Machine-learning estimates, not calculations

With surrogate r2SCAN meta-GGA, we obtain for vacancy-assisted diffusion of substitutional calcium on zirconium sites in tetragonal ZrO2 (-6 charge state) a migration barrier of 3.03 eV. Calculations on Mn on Si's site next to Si on N's site in β-Si3N4 (space group P63/m) with estimated HSE06 hybrid DFT (remark: shallow levels aren't counted) yield a (3-/2-) triple acceptor level above the valence band of 4.86 eV. With ML-predicted HSE06 hybrid DFT, we obtain for Si on In's site next to interstitial vanadium (V, which isn't a vacancy) in zinc-blende InP (space group F-43m) (remark: shallow levels aren't counted) a (2+/3+) triple donor level above the valence band of 0.39 eV. Calculations on vanadium interstitial migration in rhombohedral YOF (+2 charge state) with ML-estimated r2SCAN meta-GGA yield a migration barrier of 2.11 eV. Calculations on the molybdenum-tungsten pair (Mo_{In}–W_{In}) in cubic In2O3 with surrogate HSE06 hybrid DFT yield a pair binding energy (positive = bound) for neutral defects of -0.29 eV. With estimated HSE06 hybrid DFT, we obtain for interstitial O next to interstitial vanadium (V, which isn't a vacancy) in α-Al2O3 (space group R-3c) (remark: shallow levels aren't counted) a (-/0) acceptor level above the valence band of 5.38 eV. With estimated HSE06 hybrid DFT, we obtain for Cl on N's site next to In on Ga's site in wurtzite GaN (space group P63mc) a pair binding energy (positive = bound) for Fermi energy at mid-gap of -0.05 eV. With surrogate HSE06 hybrid DFT, we obtain for the fluorine-nickel pair (F_{i}–Ni_{i}) in C (space group Fd-3m) (remark: shallow levels aren't counted) a (-/0) acceptor level above the valence band of 3.34 eV. With ML-predicted r2SCAN meta-GGA, we obtain for vacancy-assisted diffusion of substitutional lithium on zinc sites in zinc-blende ZnS (-3 charge state) a migration barrier of 1.14 eV. Calculations on the nickel-manganese pair (Ni_{Zn}–Mn_{i}) in B4 ZnO with ML-predicted HSE06 hybrid DFT (remark: shallow levels aren't counted) yield a (+/2+) double donor level above the valence band of 1.53 eV. With ML-HSE06 hybrid DFT, we obtain for the aluminum-iron pair (Al_{Hf}–Fe_{Hf}) in m-HfO2 a pair binding energy (positive = bound) for Al_{Hf}′ + Fe_{Hf}^× ⇌ (Al_{Hf}-Fe_{Hf})′ of 0.37 eV. Calculations on the arsenic-germanium pair (As_{Si}–Ge_{Si}) in c-Si with surrogate HSE06 hybrid DFT yield a pair binding energy (positive = bound) for Fermi energy at mid-gap of -0.01 eV.